YBi₂O₄I (space group P4/mmm, #123), 300 K by ML-r2SCAN meta-GGA -> median velocity of the phonons responsible for heat conduction 2.04 km s⁻¹
Ca₂NiSO₆ (space group Fm3̄m, #225), 300 K by ML-r2SCAN+U -> median velocity of the phonons responsible for heat conduction 4.00 km s⁻¹
RbNbOF₄ (space group C2, #5), 300 K by ML-r2SCAN+rVV10 -> median velocity of the phonons responsible for heat conduction 2.02 km s⁻¹
BaMoF₇ (space group P2₁/m, #11), 300 K by ML-r2SCAN+U -> median velocity of the phonons responsible for heat conduction 1.69 km s⁻¹
Sr₂OSe (space group Pnma, #62), 300 K by ML-r2SCAN meta-GGA -> median velocity of the phonons responsible for heat conduction 2.02 km s⁻¹
Sc2MnTiO6 (space group C2/c), at 300 K by ML-r2SCAN+U -> median velocity of the phonons responsible for heat conduction 3.77 km s⁻¹
ScCr(PO₄)₂ (space group C2/m, #12), 300 K by ML-r2SCAN+U -> median velocity of the phonons responsible for heat conduction 4.00 km s⁻¹
ordered Cd₀.₅Zn₀.₅S (space group Pmc2₁, #26), 300 K by ML-r2SCAN meta-GGA -> median velocity of the phonons responsible for heat conduction 2.09 km s⁻¹